A fitted model's guesses for known or invented materials (not calculations).

We ran ML-r2SCAN+U on Sr6BiFe(RhO3)6 (R-3) and found that its vibrational free energy (200 K) is 45.0 meV/atom.

When InRh2 (Pnma) is calculated with ML-r²SCAN, the vibrational free energy (200 K) is 1.6 meV/atom.

We ran ML-r2SCAN+rVV10 on Ni2Rb4S5Se6Th2 (P-1) and found that its vibrational free energy (200 K) is -5.6 meV/atom.

When HgZn2Se3 (Cc) is calculated with ML-r2SCAN+rVV10, the vibrational free energy (200 K) is -8.5 meV/atom.

When O4TiV2 (Fd-3m) is calculated with ML-r2SCAN+U, the vibrational free energy (200 K) is 62.5 meV/atom.

When NaO11V6 (Cmc2_1) is calculated with ML-r2SCAN+U, the vibrational free energy (200 K) is 59.8 meV/atom.

We ran ML-r²SCAN on GaN5Zr3 (P3_121) and found that its vibrational free energy (200 K) is 60.3 meV/atom.

We ran ML-r²SCAN on O12Sc7Y (I2_12_12_1) and found that its vibrational free energy (200 K) is 61.6 meV/atom.